These calculated values have been blurred a little, so none is exact.

Entry for Co$_{\mathrm{i}}$ diffusion in rhombohedral Al$_{2}$O$_{3}$ (R$\bar{3}$c, corundum, 1+ charge state, unpaired electrons: 2): approximate r²SCAN upper bound on the migration barrier (in all three dimensions) = 3.61 eV.
Approximate r²SCAN puts the upper bound on the migration barrier (within the (1 0 0) plane) for diffusion of O-site C via O vacancies in orthorhombic HfO$_{2}$ (Pca2$_{1}$, polar orthorhombic, 2- charge state) at 3.1 eV.
Next is diffusion of Al-site Ge via Al vacancies in hexagonal AlN (P6$_{3}$mc, wurtzite, 2- charge state), where approximate r²SCAN puts the upper bound on the migration barrier (in all three dimensions) at 3.0 eV.
Entry for Cr$_{\mathrm{i}}$ diffusion in tetragonal SnO$_{2}$ (P4$_{2}$/mnm, rutile, 3+ charge state, unpaired electrons: 3) (remark: By the program's test, r2SCAN's top is a crossing of two electronic states, and not a smooth saddle): approximate r²SCAN upper bound on the migration barrier (in all three dimensions) = about 2.7 eV.
For a system consisting of Mn$_{\mathrm{i}}$ diffusion in rhombohedral LaAlO$_{3}$ (R$\bar{3}$c, rhombohedral, neutral charge state, unpaired electrons: 1), the approximate r²SCAN upper bound on the migration barrier (in all three dimensions) is about 2.13 eV.
Within the approximate r²SCAN approximation, the upper bound on the migration barrier (in all three dimensions) for Au$_{\mathrm{i}}$ diffusion in tetragonal SnO (P4/nmm, tetragonal, 1+ charge state) takes the value about 2.4 eV.
For diffusion of Y-site Si via Y vacancies in rhombohedral YOF (R$\bar{3}$m, rhombohedral, 2- charge state), the approximate r²SCAN upper bound on the migration barrier (in all three dimensions) is 5.5 eV.
With the approximate r²SCAN functional, the upper bound on the migration barrier (in all three dimensions) for K$_{\mathrm{i}}$ diffusion in tetragonal SnO$_{2}$ (P4$_{2}$/mnm, rutile, 1+ charge state) works out to about 1.8 eV.
Going by approximate r²SCAN, the upper bound on the migration barrier (in all three dimensions) for Sb$_{\mathrm{i}}$ diffusion in rhombohedral YOF (R$\bar{3}$m, rhombohedral, 1- charge state) (remark: In r2SCAN the search met a form with two or more host atoms on other elements' sites, 1.8 eV under the path's top) should be about 1.9 eV.
